Rough figures, taken from calculations and perturbed at random

1. ferroelectric orthorhombic HfO₂, Y(Hf)–Hᵢ: approximate HSE06 (0/-2) charge transition level above the VBM 4.46 eV
2. alpha-Al₂O₃ [R3̄c, #167], C(O)–Zr(Al): approximate HSE06 (remark: C_O–Zr_Al(-2) is lower with its parts further apart; C_O–Zr_Al(-2) has rearranged away from the named sites; the host may rearrange around C_O–Zr_Al(-2); C_O–Zr_Al(-3) has rearranged away from the named sites; the host may rearrange around C_O–Zr_Al(-3)) (-2/-3) charge transition level above the VBM 7.76 eV
3. monoclinic ZrO₂, Nb(Zr)–Si(Zr): approximate HSE06 (remark: some electrons of Nb_Zr–Si_Zr(-2) may be the host's own) (-2/-3) charge transition level above the VBM 5.14 eV
4. monoclinic HfZrO₄ [Pc, #7], Al(Zr)–Ta(Hf), ordered arrangement of the alloy atoms: approximate HSE06 (remark: some electrons of Al_Zr–Ta_Hf(-4) may be the host's own; some electrons of Al_Zr–Ta_Hf(-5) may be the host's own; Al_Zr–Ta_Hf(-5) may not be converged) (-4/-5) charge transition level above the VBM 5.81 eV
5. quartz (SiO₂) [P3₂21, #154], S(O)–Zr(Si): approximate HSE06 (remark: the host may rearrange around S_O–Zr_Si(+2)) (+2/+1) charge transition level above the VBM 1.75 eV
6. GaN, C(Ga)–Mn(Ga): approximate HSE06 (+2/+1) charge transition level above the VBM 0.59 eV
7. AlN, Be(Al)–Li(Al): approximate HSE06 (0/-1) charge transition level above the VBM 0.43 eV
8. 4H-SiC, As(Si)–Cᵢ: approximate HSE06 (0/-1) charge transition level above the VBM 2.02 eV